Surrogate-model predictions

Calculations on the germanium–potassium complex (GeC–KC) in 4H-SiC with ML-estimated HSE06 hybrid DFT (remark: shallow levels aren't counted) yield a transition level above valence band (+2/+1) of 0.86 eV.
With ML-estimated HSE06 hybrid DFT, we obtain for the silicon–carbon complex (Si_Hf–Cᵢ) in baddeleyite-type HfO₂ (remark: shallow levels aren't counted) a transition level above valence band (+1/0) of 3.29 eV.